Rough figures, taken from calculations and perturbed at random

wurtzite GaN (P63mc), C on N's site next to Ge on Ga's site / approximate HSE06 / binding energy of the complex for C_N⁻ + Ge_Ga⁺ -> (C_N-Ge_Ga)⁰ (energy released on pairing): 1.15 eV
α-aluminum(III) oxide, Zn_Al-Ti_Al / approximate HSE06 / binding energy of the complex for neutral pair from neutral constituents (energy released on pairing): 3.11 eV
monoclinic HfO2 (P21/c), Lu on Hf's site next to Mg on Hf's site / approximate HSE06 (remark: the host may rearrange around Lu_Hf–Mg_Hf(-1)) / binding energy of the complex for Lu_Hf⁻ + Mg_Hf⁰ -> (Lu_Hf-Mg_Hf)⁻ (energy released on pairing): 0.39 eV
monoclinic zirconium(IV) oxide, Y_Zr-Ge_Zr / approximate HSE06 / binding energy of the complex for Ge_Zr²⁻ + Y_Zr⁻ -> (Ge_Zr-Y_Zr)³⁻ (energy released on pairing): 0 eV
ZnO (zinc monoxide), Li_Zn-Ag_Zn / approximate HSE06 (remark: a level of Li_Zn(0) may be missing; Li_Zn probably holds its hole too weakly here) / binding energy of the complex for neutral pair from neutral constituents (energy released on pairing): 1.34 eV
Si (elemental silicon), Oᵢ-Nᵢ / approximate HSE06 / binding energy of the complex for Nᵢ⁻ + Oᵢ⁰ -> (Nᵢ-Oᵢ)⁻ (energy released on pairing): 1.6 eV
bixbyite diindium trioxide (Ia-3), Mo_In-Ge_In / approximate HSE06 / binding energy of the complex for Ge_In⁺ + Mo_In³⁺ -> (Ge_In-Mo_In)⁴⁺ (energy released on pairing): -1.04 eV
4H-carborundum (P6₃mc), vanadium substitutional on silicon neighboring a silicon antisite on the carbon site / approximate HSE06 / binding energy of the complex for Si_C⁰ + vanadium_Si⁺ -> (Si_C-vanadium_Si)⁺ (energy released on pairing): 1.1 eV
InGaZnO4 (P2/m), Al on Ga's site next to a vacancy of Ga, an ordered alloy / approximate HSE06 (remark: the host may rearrange around Al_Ga–v_Ga(0); Al_Ga–v_Ga can rearrange into a lower defect; the host may rearrange around v_Ga(0); v_Ga can rearrange into a lower defect) / binding energy of the complex for EF = Ev + Eg/2 (energy released on pairing): -0.11 eV
InP (indium monophosphide), V_In-C_P / approximate HSE06 (remark: C_P–v_In(0) can rearrange into a lower defect; C_P–v_In can rearrange into a lower defect; v_In(0) can rearrange into a lower defect; the host may rearrange around v_In(0); v_In can rearrange into a lower defect) / binding energy of the complex for C_P⁻ + V_In⁰ + h⁺ -> (C_P-V_In)⁰ (energy released on pairing): 1.97 eV
rutile titanium(IV) oxide, F_O-Al_Ti / approximate HSE06 (remark: sensitive to the host's soft mode) / binding energy of the complex for Al_Ti⁰ + F_O⁺ -> (Al_Ti-F_O)⁺ (energy released on pairing): 0.57 eV
β-gallium sesquioxide (C2/m), Hf_Ga-C_O / approximate HSE06 / binding energy of the complex for C_O²⁻ + Hf_Ga⁺ -> (C_O-Hf_Ga)⁻ (energy released on pairing): 0.68 eV
monoclinic HfZrO₄ (hafnium zirconate) (Pc), Y_Hf-Mg_Hf, ordered alloy phase / approximate HSE06 (remark: Mg_Hf–Y_Hf can rearrange into a lower defect; the host may rearrange around Mg_Hf(0)) / binding energy of the complex for neutral pair from neutral constituents (energy released on pairing): 1.22 eV
alpha-quartz silicon(IV) oxide, Zr_Si-C_O / approximate HSE06 (remark: C_O–Zr_Si(+4) has rearranged away from the named sites; C_O–Zr_Si(+4) may not be converged; the host may rearrange around C_O–Zr_Si(+4); a lower state of C_O–Zr_Si(+4) may be missing) / binding energy of the complex for C_O²⁺ + Zr_Si⁰ + 2 h⁺ -> (C_O-Zr_Si)⁴⁺ (energy released on pairing): 2.25 eV